Q: What does ML-r2SCAN+rVV10 with HSE06 band edges give for rhombohedral BaTiF$_6$(11$\bar{2}$0) with a cubic TiN(100) overlayer (remark: this method failed a lab check)?
A: The Schottky barrier to the conduction band is 0.49 eV.

Q: What does ML-r2SCAN+rVV10 with HSE06 band edges give for monoclinic La$_2$SiO$_5$(010) with an orthorhombic Ni$_2$Si(101) overlayer (remark: this method failed a lab check)?
A: The Schottky barrier to the conduction band is 2.65 eV.

Task: estimate the ML-r2SCAN+rVV10 with HSE06 band edges result for orthorhombic BaCu$_2$Se$_2$(101) with a cubic Ni$_3$Si(100) overlayer (remark: this method failed a lab check).
Answer: Schottky barrier to the conduction band 0.86 eV

Task: estimate the ML-r2SCAN+rVV10 with HSE06 band edges result for cubic ScNiSb(110) with a cubic HoTl(110) overlayer (remark: this method failed a lab check; 4f levels left out).
Answer: Schottky barrier to the conduction band 0.18 eV

Q: What does ML-r2SCAN+rVV10 with HSE06 band edges give for tetragonal InGaSb$_2$(100) [zincblende (110)] with a monoclinic TaSe$_3$(10$\bar{2}$) overlayer (remark: this method failed a lab check)?
A: The Schottky barrier to the conduction band is 0.21 eV.

Q: What does ML-r2SCAN+rVV10 with HSE06 band edges give for rhombohedral B$_6$P(0001) with a rhombohedral Zr$_3$O(0001) overlayer (remark: this method failed a lab check)?
A: The Schottky barrier to the conduction band is 1.01 eV.

Q: What does ML-r2SCAN+rVV10 with HSE06 band edges give for orthorhombic CaZrO$_3$(010) with a cubic TbAs(100) overlayer (remark: this method failed a lab check; 4f levels left out)?
A: The Schottky barrier to the conduction band is 1.64 eV.

Q: What does ML-r2SCAN+rVV10 with HSE06 band edges give for trigonal AgScSe$_2$(10$\bar{1}$0) with a hexagonal C(0001) overlayer (remark: this method failed a lab check)?
A: The Schottky barrier to the conduction band is 0.28 eV.

Q: What does ML-r2SCAN+rVV10 with HSE06 band edges give for tetragonal HfGeO$_4$(112) with an orthorhombic NiSi(001) overlayer (remark: this method failed a lab check)?
A: The Schottky barrier to the conduction band is 2.11 eV.

Task: estimate the ML-r2SCAN+rVV10 with HSE06 band edges result for P63/mmc Co(0001) on Fd-3m Lu2Sn2O7(110) (remark: this method failed a lab check).
Answer: Schottky barrier to the conduction band 1.25 eV

Task: estimate the ML-r2SCAN+rVV10 with HSE06 band edges result for Im-3m Na(100) on P42/nmc ZrO2(001) (remark: this method failed a lab check).
Answer: Schottky barrier to the conduction band 0.56 eV

Q: What does ML-r2SCAN+rVV10 with HSE06 band edges give for tetragonal MgSb$_2$O$_6$(001) with an orthorhombic Nb$_5$B$_6$(010) overlayer (remark: this method failed a lab check)?
A: The Schottky barrier to the conduction band is 0.13 eV.

Task: estimate the ML-r2SCAN+rVV10 with HSE06 band edges result for I41/amd YSi2(103) on P63mc AlN(10-10) (remark: this method failed a lab check).
Answer: Schottky barrier to the conduction band 2.44 eV

Task: estimate the ML-r2SCAN+rVV10 with HSE06 band edges result for Pm-3m LaPd3(100) on Fm-3m CaS(100) (remark: this method failed a lab check).
Answer: Schottky barrier to the conduction band 1.08 eV

Task: estimate the ML-r2SCAN+rVV10 with HSE06 band edges result for monoclinic ZnAs$_2$(100) with a tetragonal WSi$_2$(001) overlayer (remark: this method failed a lab check).
Answer: Schottky barrier to the conduction band 0.52 eV

Q: What does ML-r2SCAN+rVV10 with HSE06 band edges give for P63/mmc C(0001) on Fm-3m PbSe(111) (remark: this method failed a lab check)?
A: The Schottky barrier to the conduction band is 0.32 eV.

Q: What does ML-r2SCAN+rVV10 with HSE06 band edges give for monoclinic Lu$_2$SiO$_5$(20$\bar{1}$) with a tetragonal NbAs(101) overlayer (remark: this method failed a lab check)?
A: The Schottky barrier to the conduction band is 2.29 eV.

Q: What does ML-r2SCAN+rVV10 with HSE06 band edges give for SiC(110) [F$\bar{4}$3m] with a tetragonal SrGa$_4$(112) overlayer, fit 4 (remark: this method failed a lab check)?
A: The Schottky barrier to the conduction band is 0.63 eV.

Task: estimate the ML-r2SCAN+rVV10 with HSE06 band edges result for cubic Bi$_4$Ge$_3$O$_{12}$(110) with a tetragonal FePd(100) overlayer (remark: this method failed a lab check).
Answer: Schottky barrier to the conduction band 1.79 eV

Q: What does ML-r2SCAN+rVV10 with HSE06 band edges give for monoclinic Y$_2$S$_3$(10$\bar{1}$) with a cubic Au(100) overlayer (remark: this method failed a lab check)?
A: The Schottky barrier to the conduction band is 0.88 eV.

Task: estimate the ML-r2SCAN+rVV10 with HSE06 band edges result for Im-3m V(110) on Pnma Sb2S3(101), fit 2 (remark: this method failed a lab check).
Answer: Schottky barrier to the conduction band 0.85 eV

Q: What does ML-r2SCAN+rVV10 with HSE06 band edges give for P6/mmm ZrB2(11-20) on C2/c GdNbO4(010) (remark: this method failed a lab check; 4f levels left out)?
A: The Schottky barrier to the conduction band is 0.79 eV.

Task: estimate the ML-r2SCAN+rVV10 with HSE06 band edges result for cubic Ba$_2$MgWO$_6$(100) with an orthorhombic ZrSi$_2$(010) overlayer (remark: this method failed a lab check).
Answer: Schottky barrier to the conduction band 0.60 eV

Task: estimate the ML-r2SCAN+rVV10 with HSE06 band edges result for a cubic Co2MnSi(111) contact to tetragonal Cu2ZnGeS4(110) (remark: this method failed a lab check).
Answer: Schottky barrier to the conduction band 0.70 eV

Q: What does ML-r2SCAN+rVV10 with HSE06 band edges give for rhombohedral TlBiTe$_2$(0001) with a cubic Al(110) overlayer (remark: this method failed a lab check)?
A: The Schottky barrier to the conduction band is -0.43 eV.

Q: What does ML-r2SCAN+rVV10 with HSE06 band edges give for monoclinic BiSe$_2$(100) with a tetragonal ZrAl$_3$(101) overlayer (remark: this method failed a lab check)?
A: The Schottky barrier to the conduction band is 0.45 eV.

Q: What does ML-r2SCAN+rVV10 with HSE06 band edges give for trigonal Ge$_2$As$_2$Te$_5$(0001) with a tetragonal MoB(001) overlayer (remark: this method failed a lab check)?
A: The Schottky barrier to the conduction band is -0.02 eV.

Task: estimate the ML-r2SCAN+rVV10 with HSE06 band edges result for P6/mmm TaB2(10-11) on Fd-3m La2Hf2O7(110) (remark: this method failed a lab check).
Answer: Schottky barrier to the conduction band 2.17 eV

Q: What does ML-r2SCAN+rVV10 with HSE06 band edges give for tetragonal BaHfN$_2$(001) with an orthorhombic Co$_2$Si(001) overlayer (remark: this method failed a lab check)?
A: The Schottky barrier to the conduction band is 0.80 eV.

Q: What does ML-r2SCAN+rVV10 with HSE06 band edges give for orthorhombic InVO$_4$(010) with a hexagonal Ti$_2$AlN(0001) overlayer (remark: this method failed a lab check)?
A: The Schottky barrier to the conduction band is 0.93 eV.

Task: estimate the ML-r2SCAN+rVV10 with HSE06 band edges result for tetragonal AgInS$_2$(101) with a cubic Rh(110) overlayer (remark: this method failed a lab check).
Answer: Schottky barrier to the conduction band 0.34 eV

Task: estimate the ML-r2SCAN+rVV10 with HSE06 band edges result for rhombohedral RbIO$_3$(11$\bar{2}$0) with a cubic Al(110) overlayer (remark: this method failed a lab check).
Answer: Schottky barrier to the conduction band 0.99 eV